According to ML-r2SCAN+rVV10, a two-layer ZnBr2 slab (remark: this method failed a lab check) has a work of separation of 0.19 J/m².
At the ML-DFT-r2SCAN level, Cu8Sb2P (space group C2/m) shows a plasma frequency of 4.7 eV.
According to ML-r2SCAN+rVV10, a P4_2/mnm titanium dioxide (100)/P-4m2 InGaSb2 (001) [zincblende (100)] stack (remark: this method failed a lab check) has a work of separation of 0.4 J/m².
According to ML-RPBE, the Ca21InHg3Ir28(110) surface (space group Pm-3m) has an adsorption energy of H by RPBE of -0.9 eV.
At the ML-DFT-r2SCAN level, the Sc2Nb9Tc(106) surface (space group P4/mmm) shows a work function of 4.2 eV.
At the ML-r2SCAN+rVV10 level, SnGe2Se3 (space group P3m1) shows a mean electron mass of 0.22 electron masses.
At the ML-r2SCAN+rVV10 level, Si19.9Al17O58.7N4.4 glass (remark: a learned potential made the glass) shows a Young's modulus of 104 GPa.
At the ML-r2SCAN+rVV10 with HSE06 band edges level, a P4_2/mnm germanium dioxide (100)/P6_3/mmc molybdenum ditelluride (0001) stack shows a valence offset (film less substrate) of -3.6 eV.
According to ML-r2SCAN+rVV10, silver aluminum ditelluride (space group P2/c) (temp. 300 K) has an isotopically pure lattice thermal conductivity of 0.7 W/(m K).
At the ML-r2SCAN+rVV10 level, P63/mmc Zr(0001) on I41md NbAs(001) (remark: this method failed a lab check) shows a work of separation of 4.4 J/m².
According to ML-DFT-r2SCAN, a neutral lead monovacancy (V_Pb) in LiHgPb2 (space group P4mm) (Pb-rich) has a defect formation energy of 0.5 eV.
At the ML-r2SCAN+rVV10 with HSE06 band edges level, P-3m1 CaMg2As2 (10-11) contacted by Pm-3m HoTl (110) (remark: this method failed a lab check; 4f levels left out) shows an electron barrier of 0.6 eV.
According to ML-r2SCAN+rVV10, amorphous Bi47Fe28Ta25 oxide (remark: a learned potential made the glass) has a formation energy of -2.1 eV/atom.
At the ML-DFT-r2SCAN level, K2AcNpTe4 (space group P2/m) shows an electronic permittivity of 5.7.
According to ML-HSE06 + SOC, AlxGa1−xAs (x = 0.0625)/GaAs1−xPx (x = 0.75) on GaSb(001) (remark: this method failed a lab check) has an electron barrier from the first layer into the second of 0.1 eV.
At the ML-r2SCAN with HSE06 band edges level, C on O's site in Li5TaO5 (space group C2/m) (remark: further charges may be stable) shows a transition level above valence band (+1/0) of 2.6 eV.
At the ML-r2SCAN and r2SCAN+rVV10 level, AlAsSe3S (space group P1) shows a static permittivity of 9.
According to ML-r2SCAN+rVV10, ML molybdenum disulfide contacted by platinum (111) has a unrelaxed work of separation of 1.2 J/m².
At the ML-r2SCAN with HSE06 band edges level, a selenium monovacancy (V_Se) in calcium monoselenide (space group Fm-3m) (remark: further charges may be stable) shows a transition level above valence band (+1/0) of 2.4 eV.
According to ML-r2SCAN+rVV10, monolayer GaS on Ti(0001) has a unrelaxed work of separation of 6.0 J/m².
At the ML-DFT-r2SCAN level, the LaSbSiO6(10-13) surface (space group P-6c2) shows a surface energy of 1.2 J/m².
At the ML-r2SCAN+rVV10 level, Ba34.2Al12.6O53.2 glass (remark: a learned potential made the glass) shows a density of 5.1 g/cm³.
At the ML-r2SCAN+rVV10 level, boron-nitrogen-sulfur-hydrogen glass (65 at.% B, 14 at.% N, 6 at.% S and 15 at.% H, ρ = 2.425 g/cm³) (remark: a learned potential made the glass) shows a formation energy of -0.2 eV/atom.
At the ML-DFT-r2SCAN level, the (101) surface of Y4Al3Ru (space group C2/m) shows a work function of 3.4 eV.
At the ML-r2SCAN+rVV10 level, Mg4MnSe5 (space group I-4) shows a shear modulus of 16 GPa.
At the ML-DFT-r2SCAN level, the lanthanum antimonide/amorphous zirconia interface (remark: a learned potential made the glass; this method failed a lab check) shows an effective work function of 3.6 eV.
According to ML-DFT-r2SCAN, Mg3AgGa12 (space group P4/mmm) has a predicted band gap of 0.0 eV.
At the ML-DFT-HSE06 level, Si21.3Y18.9O37N22.7 glass (remark: a learned potential made the glass) shows a predicted gap with tail states of 4.3 eV.
At the ML-r2SCAN+rVV10 with HSE06 band edges level, P4_2/mmc platinum(II) sulfide (101) contacted by P2_1/m molybdenum ditelluride (001) (remark: this method failed a lab check) shows an electron barrier of 0.9 eV.
At the ML-DFT-r2SCAN level, the Sc15In2Pt5S10O(211) surface (space group P4mm) shows a work function of 3.5 eV.
According to ML-r2SCAN+rVV10 with HSE06 band edges, Fm-3m Rh2P(111) on Cmcm Ta3N5(110) (remark: this method failed a lab check) has an electron barrier of 0.6 eV.
At the ML-DFT-HSE06 level, Ni2Rh2Zn3 (space group C2/m) shows a predicted band gap of 0.0 eV.